## Lu₂O₁₅W₄ (No. 14)
ML-r2SCAN meta-GGA results
εs: 7.5

## Cd₂F₃₀Pb₃Pd₅ (No. 148)
ML-r2SCAN and HSE06 results
εs: 9.2

## O₁₂PdRb₄Te₂Ti (No. 2)
ML-r2SCANh results
εs: 10.8

## La₂MnO₂Se₂ (No. 115)
ML-r2SCAN meta-GGA results
εs: 17.0

## Cu₂Mg₄Nb₂O₁₁ (No. 14)
ML-r2SCAN+U, with HSE06's ε∞ results
εs: 18.9

## BCaF₃O (No. 14)
ML-r2SCAN meta-GGA results
εs: 7.4

## CaO₁₀SSb₂Sc₂ (No. 8)
ML-r2SCAN meta-GGA results
εs: 16.3

## Ca2MgAsP (Cmc21)
ML-r2SCAN and r2SCAN+rVV10 results
εs: 14.3

## BGdO₃ (No. 67)
ML-r2SCAN and r2SCAN+rVV10 results
εs: 13.1

## Gd₂Lu₄O₄S₈Sr₃ (No. 62)
ML-r2SCAN0 results
εs: 14.5

## Mg2VCu3Ni3O12 (P4122)
ML-r2SCAN+U results
εs: 14.6

## Mg₂Na₃NbO₆ (No. 12)
ML-r2SCAN and HSE06 results
εs: 12.6

## As₅Rh₅V₄ (No. 82)
ML-r2SCAN meta-GGA results
εs: 33.1

## F₆IrPb (No. 148)
ML-r2SCAN+U and HSE06 results
εs: 10.7

## Ga4GeSe4 (I-4)
ML-HSEsol results
εs: 11.1

## C₁₇H₁₀ClF₄N₃ (No. 2)
ML-r2SCAN and r2SCAN+rVV10 results
εs: 3.83

## BCu₂InTe₄ (No. 2)
ML-r2SCAN and HSE06 results
εs: 11.5

## Au₂MgS₄Sn (No. 81)
ML-r2SCAN and HSE06 results
εs: 7.5

## Hf₃La₄O₁₂ (No. 148)
ML-HSE06 hybrid DFT results
εs: 29.1

## pyrochlore O₇Sm₂Sn₂
ML-DFT (PBEsol) results
εs: 17.7

## Sr2Mo3O8 (P63mc)
ML-r2SCAN+U and HSE06 results
εs: 12.5

## NiO₄Re (No. 109)
ML-r2SCAN+U and HSE06 results
εs: 19.4

## MgSc2O4 (Pbam)
ML-r2SCAN meta-GGA results
εs: 20.1

## O₄SV (No. 13)
ML-r2SCAN, with HSE06's ε∞ results
εs: 7.1

## AsCa₂InO₆ (No. 36)
ML-r2SCAN meta-GGA results
εs: 9.5

## ordered Sr₀.₅Ca₀.₅Fe₂O₄ (No. 4)
ML-r2SCAN meta-GGA results
εs: 13.3

## H₆MgO₁₆S₄ (No. 14)
ML-r2SCAN+U+rVV10 and HSE06 results
εs: 4.79

## CaSc₂Te₄ (No. 62)
ML-r2SCAN and r2SCAN+rVV10 results
εs: 19.8

## LuP₃Zn₃ (No. 194)
ML-r2SCAN and r2SCAN+rVV10 results
εs: 23.3

## Li₈S₁₁SnU₂ (No. 137)
ML-r2SCANh results
εs: 15.0

## InCrF5 (Cmme)
ML-r2SCAN+U and HSE06 results
εs: 6.35

## AgSbSe (No. 62)
ML-r2SCAN and r2SCAN+rVV10 results
εs: 15.6